Estimated by a model fitted to DFT

compound, space group, case, method, result
Cu2O, Pn-3m, Nb_Cu-C_i complex, ML-estimated HSE06, neutral binding energy 2.8 eV
Si (elemental silicon), -, interstitial Cl atom paired with an interstitial vanadium atom, estimated HSE, pair binding energy (positive if bound) for (Cl_i–vanadium_i) (q = 0) from Cl_i (q = 0) + vanadium_i (q = 0) 1.41 eV
4H-SiC, -, Se substituting for Si in the first coordination shell of one Ti atom in place of a host Si atom, ML-HSE06, binding energy of the neutral pair 0.37 eV
ZB InP, -, single C atom replacing P as a nearest neighbour of a single K atom replacing In, estimated HSE06, energy released by the reaction C_P(-1) + K_In(-2) → C_P–K_In(-3) -0.53 eV
cubic BN, -, antimony at a boron site paired with a Li_i interstitial, ML-HSE06, binding energy (positive if they attract) (Sb_B(0) + Li_i(+1) → Sb_B–Li_i(+1)) 1.27 eV
2H-WS2, P63/mmc, Sn on the W site beside a Se atom occupying a S site, ML-HSE06, neutral-state association energy -0.13 eV
polar orthorhombic HfO2, -, Fe on Hf's site next to Mg on Hf's site, ML-predicted HSE06, binding energy (attraction positive) for Fe_Hf(0) + Mg_Hf(-2) → Fe_Hf–Mg_Hf(-2) 0.27 eV
litharge-type SnO, -, N_O-W_Sn complex, surrogate HSE06, equilibrium binding energy at the valence band's top 0.83 eV
α-quartz SiO2, -, one Na atom in an interstitial position and a vacant Si site side by side, estimated HSE06, charge-conserving binding energy for v_Si(0) + Na_i(+1) → v_Si–Na_i(+1) 0.27 eV
monoclinic ZrO2, -, Co at an interstitial site immediately neighbouring the N_O substitutional defect, ML-estimated HSE06, pair binding energy for a Fermi level at the conduction band's bottom 0.14 eV
β-Ga2O3, -, Y on the Ga site paired with a Ga atom at an interstitial site, estimated HSE06, binding energy (positive if they attract) (Fermi level at the host's own trapped hole's level) 0.31 eV
"crystalline InGaZnO4, with Ga and Zn ordered in rows", -, interstitial Li beside Hf substituting for Ga, estimated HSE06, charge-neutral pair binding energy -0.22 eV
diamond-cubic Ge, -, interstitial C next to interstitial F, ML-estimated HSE06, neutral complex dissociation energy 1.43 eV
hafnon (HfSiO4), -, nearest-neighbor pair of In on the Si site and Fe substituting for Hf, ML-HSE06, binding energy when E_F lies at the valence band's top 0.22 eV
wurtzite GaN, P63mc, complex of substitutional As on the N sublattice and a Ti atom occupying a Ga site, ML-predicted HSE06, complex binding energy for total charge +1 0.18 eV
CuAu-type InGaAs2, -, "interstitial Cl atom adjacent to Te substituting for As, an ordered alloy", estimated HSE06, energy gain upon Te_As(+1) + Cl_i(+1) → Te_As–Cl_i(+2) -0.18 eV